Na3Ti3Tl6SeO18 in P1; ML-r2SCANh; predicted Eg (with SOC): 1.5 eV